The (012) surface of LaLuWB6 (Pbam) was studied in ML-DFT (r2SCAN), where its work function φ equals 3.4 eV.

Within ML-DFT (r2SCAN), the (201) surface of ZrTiNi (Pnma) is found to have a work function φ of 3.7 eV.